Neural-network predictions for materials that may not exist (not first-principles results)

Within ML-DFT (r2SCAN), monoclinic Sr2CaI6 (P21/c) is found to have a compression modulus of 15.6 GPa.

Within ML-r²SCAN on a learned potential's paths, La diffusion via vacancies in hexagonal LaIrCa (P63/mmc) (path: the easiest) is found to have a diffusion barrier of 0.94 eV.

Within ML-RPBE, the (114) surface of Zn2Ga4Ni2As (I-4m2) is found to have an E_ads of CO (RPBE) of -0.97 eV.

N_O in rhombohedral SrAl2Sb2O7 (R32) was studied in ML-DD-RSH-CAM (remark: further charges may be stable), where its (0/−) acceptor level above the valence band equals 3.04 eV.